Surrogate-model predictions for materials that may not exist (not calculations)

ML-DFT-r2SCAN run on Mg₃V₂O₈ (Cmce) finished: vibrational free energy at 1000 K = -162 meV atom⁻¹
ML-DFT-r2SCAN run on Ta₄FeSb (P4/mcc) finished: vibrational free energy at 1000 K = -425 meV atom⁻¹
ML-r2SCAN+rVV10 run on Rb₂PBr₅ (P1̄) finished: vibrational free energy at 1000 K = -552 meV atom⁻¹
ML-DFT-r2SCAN run on Zr₂Pt₂InSb (I4̄2d) finished: vibrational free energy at 1000 K = -416 meV atom⁻¹